Machine-learning estimates, not calculations

crystal  theory  ideal work of separation (W$_{sep}$) [J/m^2]
Pa-3 PdSb2(100) on P-3m1 PtSe2(0001)  ML-predicted r²SCAN+rVV10  0.42